crystal, symmetry, theory, specific heat cv at 298 K [kJ/(kg K)]
BaNbSbO6, P-31c, ML-DFT-r2SCAN, 0.38
Tl(NO3)2, "P1, No. 1", ML-DFT-r2SCAN, 0.44